Machine-learning estimates, not calculations

monoclinic HfO2, P_Hf substitutional defect and C occupying one O site side by side
functional: ML-estimated HSE06
energy lowering upon pairing, C_O(-2) + P_Hf(-1) → C_O–P_Hf(-3): 0.75 eV

4H-SiC (space group P63mc), complex of a Cu interstitial and interstitial N
functional: ML-estimated HSE06
remark: shallow levels aren't counted
transition level above valence band (+1/0): 1.13 eV

rock-salt MgO, Sr on Mg's site next to interstitial Co
functional: estimated HSE06
binding energy (positive if they attract) (Sr_Mg(0) + Co_i(+3) → Sr_Mg–Co_i(+3)): 0.11 eV

silicon, K atom at an interstitial site beside Al on the Si site
functional: estimated HSE06
energy lowering upon pairing, Al_Si(-1) + K_i(+1) → Al_Si–K_i(0): 0.58 eV